Compound	Space group	Theory	Imaginary part of the interband dielectric function at 0.5 eV
Ca3Mg2Ag3	P1	ML-r2SCAN	109
MgEuOsH6	No. 216	ML-r2SCAN	7.3
YbYPb	No. 186	ML-r2SCAN	25.0
BaNi2Al	Fm-3m	ML-r2SCAN	35.9
MgFe2Ga2	No. 127	ML-r2SCAN	44.5
BaSr5Zn4Ag3Pd3	No. 47	ML-r2SCAN	63
La3YSnGeS2	No. 119	ML-r2SCAN	24.7
Y3Mg6Hg3SbPt4	P3m1	ML-r2SCAN	76
Mg6ZrBi	No. 38	ML-r2SCAN	59
Ta4Rh3Zn	No. 154	ML-r2SCAN	95
YCoAl5	No. 123	ML-r2SCAN	22.9
CaMoPdP2	I-4m2	ML-r2SCAN	23.2
Ba8MgRh3	P-43m	ML-r2SCAN	40.2
Ba2AlSi3	No. 8	ML-r2SCAN	14.6
Y4Rh7Ge6	No. 229	ML-r2SCAN	37.1
Zn6Cu9Si5Ni15	No. 143	ML-r2SCAN	86
Sc2CoCu	No. 225	ML-r2SCAN	50
Zr3TiC3N8	No. 127	ML-r2SCAN	10.3
Ni4GeRh3	No. 51	ML-r2SCAN	124
Al6Zn35Rh4	No. 10	ML-r2SCAN	94
Y2Ta3Ge4	No. 64	ML-r2SCAN	52
YZr4Ni5	No. 123	ML-r2SCAN	77
VCu5Au6	No. 71	ML-r2SCAN	102
Sc2TaCrN4	P2/m	ML-r2SCAN	18.3
Ge2AgCo3Sn4	P-4m2	ML-r2SCAN	49
YRe2B2	No. 6	ML-r2SCAN	37.2
Ti4Nb4Ru	No. 69	ML-r2SCAN	128
NbRh3Bi12	No. 148	ML-r2SCAN	63
Mn2Ag2Ga3	No. 12	ML-r2SCAN	62
IrAg8	No. 139	ML-r2SCAN	81
CaK2N2Zn2Si4	No. 71	ML-r2SCAN	9.0
CaSc3Zn4	No. 166	ML-r2SCAN	34.0